Task: estimate the ML-DFT (r2SCAN) result for Y5Ge3 on a 4H-SiC(000-1) substrate.
Answer: interfacial energy σ 1.6 J/m^2

Task: estimate the ML-DFT (r2SCAN) result for Ti2Ga on a Si(100) substrate, with Ba segregated at the interface.
Answer: interfacial energy σ 0.4 J/m^2

Task: estimate the ML-DFT (r2SCAN) result for CoAl on a 6H-SiC(0001) substrate.
Answer: interfacial energy σ 1.7 J/m^2

Q: What does ML-DFT (r2SCAN) give for RuAl on an AlN(10-10) substrate?
A: The interfacial energy σ is 2.5 J/m^2.

Task: estimate the ML-DFT (r2SCAN) result for Ni on a Si(100) substrate, with Pt segregated at the interface.
Answer: interfacial energy σ -1.2 J/m^2

Task: estimate the ML-DFT (r2SCAN) result for Hf5Si3 on a Si(100) substrate, with Pt segregated at the interface.
Answer: interfacial energy σ 0.5 J/m^2

Q: What does ML-DFT (r2SCAN) give for ZrSi2 on a ZnO(10-10) substrate?
A: The interfacial energy σ is -1.5 J/m^2.

Task: estimate the ML-DFT (r2SCAN) result for VGe2 on a 6H-SiC(000-1) substrate.
Answer: interfacial energy σ 2.0 J/m^2

Q: What does ML-DFT (r2SCAN) give for Hf3Rh5 on a Si(110) substrate?
A: The interfacial energy σ is 0.0 J/m^2.

Task: estimate the ML-DFT (r2SCAN) result for NbCr2 on a GaSb(110) substrate.
Answer: interfacial energy σ 0.8 J/m^2

Q: What does ML-DFT (r2SCAN) give for ZrZn on a c-BN(110) substrate?
A: The interfacial energy σ is 2.7 J/m^2.

Task: estimate the ML-DFT (r2SCAN) result for Ag3In on an AlGaSb2(001) substrate.
Answer: interfacial energy σ 0.5 J/m^2

Task: estimate the ML-DFT (r2SCAN) result for W2B on a diamond(111) substrate.
Answer: interfacial energy σ 4.0 J/m^2

Task: estimate the ML-DFT (r2SCAN) result for ZrSi2 on a ZnO(000-1) substrate.
Answer: interfacial energy σ -2.9 J/m^2

Q: What does ML-DFT (r2SCAN) give for Be2Fe on an InAlAs2(001) substrate?
A: The interfacial energy σ is 1.9 J/m^2.

Q: What does ML-DFT (r2SCAN) give for Ta2Ni on a CdTe(110) substrate?
A: The interfacial energy σ is 1.1 J/m^2.

Q: What does ML-DFT (r2SCAN) give for TaSn2 on an InAlP2(110) substrate?
A: The interfacial energy σ is 0.9 J/m^2.

Q: What does ML-DFT (r2SCAN) give for Nb3Te on an InAs(110) substrate?
A: The interfacial energy σ is 0.5 J/m^2.

Q: What does ML-DFT (r2SCAN) give for Ni2Si on an AlN(000-1) substrate?
A: The interfacial energy σ is 2.4 J/m^2.

Task: estimate the ML-DFT (r2SCAN) result for YGa2 on a GaP(110) substrate.
Answer: interfacial energy σ 0.5 J/m^2

Q: What does ML-DFT (r2SCAN) give for Sc2Sb on a 3C-SiC(110) substrate?
A: The interfacial energy σ is 1.3 J/m^2.

Q: What does ML-DFT (r2SCAN) give for Rh2P on Cd2SeTe(001)?
A: The interfacial energy σ is 1.1 J/m^2.

Q: What does ML-DFT (r2SCAN) give for InP3 on an AlN(0001) substrate?
A: The interfacial energy σ is 2.0 J/m^2.

Q: What does ML-DFT (r2SCAN) give for Tm on GaN(0001)?
A: The interfacial energy σ is -3.9 J/m^2.